Surrogate-model predictions

Pm-3m ThRh3(100) on P6222 TaGe2(0001) by surrogate r2SCAN+rVV10 → work of separation per unit area 4.54 J m⁻²
Au(111) (Fm-3m)/SnSe₂(0001) (P-3m1) by surrogate r2SCAN+rVV10 (remark: this method failed a lab check: work of separation) → work of separation per unit area 0.7 J m⁻²
NbAu₂(11-20) (P6/mmm)/Cu₂ZnSiTe₄(001) (I-42m) by surrogate r2SCAN+rVV10 (remark: this method failed a lab check: work of separation) → work of separation per unit area 1.63 J m⁻²
LaNi₂(110) (Fd-3m)/Zn₃Mo₂O₉(001) (P2₁/m) by surrogate r2SCAN+rVV10 (remark: this method failed a lab check: work of separation) → work of separation per unit area 1.67 J m⁻²
Pm-3m TiRu(110) on Fm-3m NaBr(110) by surrogate r2SCAN+rVV10 (remark: this method failed a lab check: work of separation) → work of separation per unit area 0.7 J m⁻²
LiAlGe(110) (F-43m)/HfZrO₄(001) (P2₁) [ferroelectric hafnia (100)] by surrogate r2SCAN+rVV10 → work of separation per unit area 1.31 J m⁻²
AlB₂(0001) (P6/mmm)/CoCr₂O₄(111) (Fd-3m) by surrogate r2SCAN+rVV10 (remark: this method failed a lab check: work of separation) → work of separation per unit area 2.37 J m⁻²
Bi(0001) (R-3m)/Ag(100) (Fm-3m) by surrogate r2SCAN+rVV10 → work of separation per unit area 1.02 J m⁻²